# Predictions of a model fitted to DFT for real and hypothetical materials

BeSiN2 (Pna21) by ML-r2SCAN → average phonon wavenumber 637 1/cm
monoclinic AgF4Na2 (No. 14) by ML-r2SCAN → average phonon wavenumber 223 1/cm
trigonal GdO4Ta (No. 159) by ML-r2SCAN → average phonon wavenumber 351 1/cm
K4CdSbAs (R3m) by ML-r2SCAN+rVV10 → average phonon wavenumber 97 1/cm
cubic InIrY4 (No. 216) by ML-r2SCAN → average phonon wavenumber 112 1/cm
LuNb4Cr3O16 (Fddd) by ML-r2SCAN → average phonon wavenumber 387 1/cm
Zn12CuAg3S8 (P63) by ML-r2SCAN → average phonon wavenumber 165 1/cm